Estimated by a model fitted to DFT

tetragonal Mo₂B(101)/InSe(0001) [P6̄m2] interface
functional: ML-r²SCAN+rVV10
remark: this method failed a lab check: work of separation
interfacial work of separation: 1.59 J/m2

Sc-terminated aluminium diboride-type ScB₂(0001) with a NiAl(110) overlayer
functional: ML-r²SCAN+rVV10
remark: this method has passed no lab check, and failed one on pairs that react
interfacial work of separation: 3.26 J/m2

cubic LaPd₃(100)/tetragonal Nb₅Te₄(110) interface
functional: ML-r²SCAN+rVV10
interfacial work of separation: 1.84 J/m2

cubic NiMnSb(111)/CaF2-type NiSi₂(111) interface
functional: ML-r²SCAN+rVV10
interfacial work of separation: 2.73 J/m2

tetragonal NbAs(103)/rhombohedral Ni₃C(112̄3) interface
functional: ML-r²SCAN+rVV10
interfacial work of separation: 3.13 J/m2

R-3 Pd20Te7(01-12) on Pm-3m ScPt3(100)
functional: ML-r²SCAN+rVV10
interfacial work of separation: 3.23 J/m2

L12 Ni₃Si(100)/hexagonal TaSi₂(101̄0) interface
functional: ML-r²SCAN+rVV10
interfacial work of separation: 4.8 J/m2

TaN(101̄1) (ε-TaN type) with a Pt(111) overlayer
functional: ML-r²SCAN+rVV10
remark: this method has passed no lab check, and failed one on pairs that react
interfacial work of separation: 4 J/m2

rhombohedral Ti₂O₃(112̄0)/rhombohedral Y₂C(0001) interface
functional: ML-r²SCAN+rVV10
interfacial work of separation: 2.08 J/m2

B32 LiGa(111)/B2 TmTl(111) interface
functional: ML-r²SCAN+rVV10
interfacial work of separation: 1.53 J/m2

Pm-3m PbTiO3(100) on Fm-3m KCl(100)
functional: ML-r²SCAN+rVV10
interfacial work of separation: 0.41 J/m2

full-Heusler Co₂FeSi(110)/orthorhombic perovskite NdGaO₃(001) interface
functional: ML-r²SCAN+rVV10
remark: this method failed a lab check: work of separation
interfacial work of separation: 1.95 J/m2

cubic CoAl₂O₄(100)/monoclinic V₂Se₉(110) interface
functional: ML-r²SCAN+rVV10
interfacial work of separation: 1.09 J/m2

orthorhombic Nb₅B₆(010)/orthorhombic ZnSiN₂(010) interface
functional: ML-r²SCAN+rVV10
remark: this method failed a lab check: work of separation
interfacial work of separation: 3.01 J/m2

hexagonal Cd(0001)/cubic ZrC(100) interface
functional: ML-r²SCAN+rVV10
interfacial work of separation: 1.43 J/m2

cubic LuRh₂(100)/rhombohedral Bi₂Te₃(0001) interface
functional: ML-r²SCAN+rVV10
remark: this method failed a lab check: work of separation
interfacial work of separation: 2.03 J/m2

Pm-3m ZrRu(100) on Fm-3m Cu(110)
functional: ML-r²SCAN+rVV10
interfacial work of separation: 3.53 J/m2

tetragonal Pt₂Si(101)/orthorhombic Ir₂Si(001) interface
functional: ML-r²SCAN+rVV10
interfacial work of separation: 2.97 J/m2

Fd-3m Ge(111) on Fm-3m Mg2Sn(111)
functional: ML-r²SCAN+rVV10
interfacial work of separation: 1.22 J/m2

trigonal Li₂ZrF₆(101̄1)/trigonal CdAs₂O₆(101̄1) interface
functional: ML-r²SCAN+rVV10
interfacial work of separation: 0.98 J/m2

ruthenium diboride-type RuB₂(210) with a W(110) overlayer
functional: ML-r²SCAN+rVV10
remark: this method has passed no lab check, and failed one on pairs that react
interfacial work of separation: 4.79 J/m2

trigonal SrMg₂Sb₂(0001)/cubic GaAs(100) interface
functional: ML-r²SCAN+rVV10
interfacial work of separation: 0.88 J/m2

hexagonal HfB₂(101̄1)/orthorhombic perovskite NaMgF₃(001) interface
functional: ML-r²SCAN+rVV10
remark: this method failed a lab check: work of separation
interfacial work of separation: 1.12 J/m2

Pm-3m YPt3(111) on P6422 TaSi2(0001)
functional: ML-r²SCAN+rVV10
interfacial work of separation: 3.92 J/m2

413 MAX phase AlTi₄N₃(0001)/orthorhombic K₂PtS₂(001) interface
functional: ML-r²SCAN+rVV10
remark: this method failed a lab check: work of separation
interfacial work of separation: 0.47 J/m2

rhombohedral CuRhO₂(101̄1)/rhombohedral AgScO₂(0001) interface
functional: ML-r²SCAN+rVV10
interfacial work of separation: 1.53 J/m2

ε-ZnO₂H₂(001)/cubic BAs(110) interface
functional: ML-r²SCAN+rVV10
interfacial work of separation: 1.89 J/m2

P63/mmc Ti2GaN(0001) on I4/mcm CuAl2(211)
functional: ML-r²SCAN+rVV10
interfacial work of separation: 4.11 J/m2

Sn-terminated orthorhombic perovskite-type CaSnO₃(010) with a Tl(0001) overlayer
functional: ML-r²SCAN+rVV10
remark: this method failed a lab check: a work of adhesion's change between two substrates
interfacial work of separation: 0.91 J/m2

P-31m Ta2N(0001) on C2/m NbSb2(001)
functional: ML-r²SCAN+rVV10
interfacial work of separation: 4.2 J/m2

scheelite-type HfGeO₄(112) with a Rh(001) overlayer
functional: ML-r²SCAN+rVV10
remark: this method failed a lab check: a work of adhesion's change between two substrates
interfacial work of separation: 2.11 J/m2

tetragonal Ba₃TiS₅(001)/rhombohedral CuGaO₂(011̄2) interface
functional: ML-r²SCAN+rVV10
interfacial work of separation: 0.95 J/m2